Approximate values from a learned model for known or invented materials (not calculations):

(012) ordered Ga1.5Al0.5Au surface (Fddd, no. 70) by ML-r2SCAN => workfunction 4.4 eV
Zn6TiO8 (Fm-3m) by ML-r2SCAN => electron effective mass m* 0.4 m0
lead manganite (PbMnO3) (P6_3/mmc, no. 194) by ML-r2SCAN+U and PBEsol+U => static dielectric constant 60
NdYO2(O2) (Cm, no. 8) by ML-r2SCAN => high-frequency dielectric constant ε∞ 4.0
CdBe4S4Se (R3m, no. 160), temperature: 300 by ML-r2SCAN => r2SCAN-BTE orientationally averaged lattice thermal conductivity at 300 K in the isotopically pure limit 17 W/(m K)
Y2AgNiO5 (Pna2_1, no. 33) by ML-r2SCAN+U => electron effective mass m* 4 m0
SrZr2O5 (P-62m), neutral Sr vacancy, Sr-rich by ML-r2SCAN => E_f 8.6 eV
amorphous W62Y24Ta14 by ML-r2SCAN (remark: a learned potential made the glass) => mass per unit volume 13.3 g/cm^3